{"formula": "Bi2ZnVO6", "sg": "P1", "xc": "ML-DFT-HSE06", "electronic permittivity": 5.32}
{"formula": "Cs2Se", "sg": "Pnma", "xc": "ML-DFT-HSE06", "electronic permittivity": 3.77}
{"formula": "NaTaO3", "sg": "R-3c", "xc": "ML-HSE06, on the structure from r2SCAN+rVV10", "electronic permittivity in HSE06": 4.40}
{"formula": "Na2PtIr2S6", "sg": "C2/m", "xc": "ML-r2SCANh", "electronic permittivity": 7.97}
{"formula": "CsCO2N6", "sg": "P21/c", "xc": "ML-DFT-r2SCAN", "electronic permittivity by r2SCAN": 2.49}
{"formula": "Al2Ga2As2O11", "sg": "P3m1", "xc": "ML-DFT-HSE06", "electronic permittivity": 3.27}
{"formula": "Cs4Al5CuTe4S6", "sg": "P21/c", "xc": "ML-DFT-HSE06", "electronic permittivity": 4.10}
{"formula": "ScGaCo2O6", "sg": "Pna21", "xc": "ML-DFT-r2SCAN", "electronic permittivity by r2SCAN": 6.35}
{"formula": "Ba2H4Pt2Se2O11", "sg": "P-1", "xc": "ML-DFT-r2SCAN", "electronic permittivity by r2SCAN": 3.52}
{"formula": "Sr2YF7", "sg": "R-3", "xc": "ML-DFT-HSE06", "electronic permittivity": 2.24}
{"formula": "Bi7Ta3O18", "sg": "R-3m", "xc": "ML-r2SCAN and r2SCAN+rVV10", "electronic permittivity": 6.10}
{"formula": "SrMoF6", "sg": "P-1", "xc": "ML-DFT-HSE06", "electronic permittivity": 2.39}
{"formula": "KO3", "sg": "I4/mcm", "xc": "ML-HSE06, on the structure from r2SCAN", "electronic permittivity": 2.17}
{"formula": "Mg2GaVO6", "sg": "R3", "xc": "ML-HSE06, on the structure from r2SCAN+U", "electronic permittivity": 4.59}
{"formula": "K6Bi2O", "sg": "R-3", "xc": "ML-r2SCAN and r2SCAN+rVV10", "electronic permittivity": 6.26}
{"formula": "Zr3TiRa4O12", "sg": "R3m", "xc": "ML-DFT-HSE06", "electronic permittivity": 4.41}
{"formula": "La2MgAl10SnC7N14", "sg": "Pban", "xc": "ML-r2SCANh", "electronic permittivity": 4.85}
{"formula": "NaLi2GaSe2S", "sg": "P-1", "xc": "ML-r2SCANh", "electronic permittivity": 4.18}
{"formula": "TmAgS2", "sg": "P-421m", "xc": "ML-r2SCAN and r2SCAN+rVV10", "electronic permittivity": 6.89}
{"formula": "Ba4Sb2O", "sg": "I4/mmm", "xc": "ML-r2SCANh", "electronic permittivity": 7.46}
{"formula": "Cd4Se3S", "sg": "P-43m", "xc": "ML-DFT-r2SCAN", "electronic permittivity by r2SCAN": 6.28}
{"formula": "La4Bi2O11F11", "sg": "Cm", "xc": "ML-DFT-r2SCAN", "electronic permittivity": 3.25}
{"formula": "UMo2O8", "sg": "P2221", "xc": "ML-r2SCAN+U and HSE06", "electronic permittivity": 4.71}
{"formula": "RbOH·H2O", "sg": "Cmc21", "xc": "ML-r2SCAN and r2SCAN+rVV10", "electronic permittivity": 2.28}